Estimated by a model fitted to DFT

surrogate r2SCAN+rVV10 run on orthorhombic Cu3Sn(001)/D03 LaMg3(100) stack finished: work of separation = 2.05 J/m2